## RbGeI₃ (110) [Pm-3m] with a CdP₂ (100) [Pna2₁] overlayer
ML-r2SCAN+rVV10 with HSE06 band edges results
valence band offset (film relative to the substrate): -0.52 eV